Properties predicted by machine learning for real and hypothetical materials (not first-principles results):

1. Ag1 Hf2 Ir1 (#194): ML-DFT-r2SCAN volume 19.0 Å³/atom